Estimated by a model fitted to DFT

monoclinic ZrO2, single N atom replacing O and the Be_Zr substitutional defect on neighbouring sites / estimated HSE06 (remark: shallow levels aren't counted) / ε(+5/+3) above the valence band maximum: 0.99 eV
4H-SiC, B on C's site next to Pd on C's site / ML-HSE06 / binding energy (positive if they attract) (B_C(-1) + Pd_C(0) → B_C–Pd_C(-1)): 0.45 eV
monoclinic HfO2, Nb_Hf-Ni_i pair / surrogate HSE06 (remark: shallow levels aren't counted) / transition level for +2/+1 relative to the VBM: 2.88 eV